The following values are all machine-learning estimates of the named functional's results, rather than calculations or measurements. Some random noise has been added.

For the S interstitial with Cu on the Ge sublattice as its nearest neighbour in SiGe, ordered as zinc blende (the real alloy is random), ML-estimated HSE06 gives the neutral-state binding energy as about 1.3 eV.
For reference, the ML-estimated HSE06 pairwise binding energy for an interstitial Ru atom with Bi at a site normally held by Si as its nearest neighbour in SiGe (F-43m) (remark: all defects neutral) is about 0.1 eV.
The short answer is that the ML-estimated HSE06 neutral-pair binding energy for a complex of the Ba-on-Si substitution and Ru on the Ge sublattice at nearest-neighbour separation in SiGe is 1.69 eV.
We consider SiGe, ordered as zinc blende (the real alloy is random) containing Ni on the Si sublattice and an extra vanadium atom between lattice sites as nearest neighbours (remark: all defects neutral), for which the ML-estimated HSE06 pair binding energy is 2.2 eV.
We consider one Re atom in place of a host Si atom and an interstitial H atom side by side in SiGe (F-43m) (remark: all defects neutral), for which the ML-estimated HSE06 defect-defect binding energy is 2.1 eV.
ML-estimated HSE06 defect binding energy (pair and separate parts all uncharged, positive means bound) for Ca on the Ge sublattice in the first coordination shell of Se occupying one Ge site in Ge: about 2.39 eV.
In this work, the vacancy-dopant cluster binding energy (amount by which the neutral cluster lies below all its isolated neutral parts) for a vacancy with two Sn and two As on neighbouring lattice sites in Ge (Fd-3m) at the ML-estimated HSE06 level is 4.25 eV.
With the ML-estimated HSE06 functional, the defect binding energy (pair and separate parts all uncharged, positive means bound) for a complex of F at a site normally held by Si and Nb occupying one Si site at nearest-neighbour separation in Si (Fd-3m) works out to 2.9 eV.
For the defect-pair binding energy for the Sc interstitial immediately neighbouring Na at an interstitial site in SiGe (F-43m) (remark: all defects neutral), the ML-estimated HSE06 value is 0.8 eV.
The ML-estimated HSE06 prediction for the neutral-pair binding energy (positive when the pair is more stable than its separate neutral parts) of Ag on the Si sublattice with an interstitial Zn atom as its nearest neighbour in Si is 2.0 eV.
Note that the ML-estimated HSE06 attachment energy (one extra neutral interstitial joining a neutral cluster, positive if bound) for the vacancy-centred SeV cluster in Ge (Fd-3m) after capturing an extra H atom between lattice sites is 2.2 eV.
Turning to the nearest-neighbour pair of substitutional Be and Nb occupying one Ge site in Ge (Fd-3m) (remark: all defects neutral), the ML-estimated HSE06 defect-pair binding energy amounts to 0.9 eV.
ML-estimated HSE06 | the defect in Si made by adding an extra Cu atom between lattice sites to the Zn2V complex (remark: all defects neutral) | incremental interstitial binding energy | 2.6 eV
For the W_i defect in the first coordination shell of the Fe_i defect in silicon, the ML-estimated HSE06 neutral-pair binding energy (positive when the pair is more stable than its separate neutral parts) is 1.00 eV.
Our ML-estimated HSE06 estimate of the neutral-state binding energy for a defect pair in SiGe (F-43m) with Co at a site normally held by Ge next to C on the Ge sublattice is 0.2 eV.
For SiGe, ordered as zinc blende (the real alloy is random) containing an extra C atom between lattice sites and Mn occupying one Si site as nearest neighbours, the pairing energy (isolated neutral defects minus neutral pair, positive if bound) at the ML-estimated HSE06 level of theory is 2.0 eV.
Going by ML-estimated HSE06, the neutral-state binding energy for SiGe (F-43m) containing Be on the Ge sublattice and In occupying one Ge site as nearest neighbours should be 0.64 eV.
With the ML-estimated HSE06 functional, the pair binding energy (neutral charge states, negative if unbound) for a single vanadium interstitial and interstitial Sc side by side in silicon works out to about 1.56 eV.
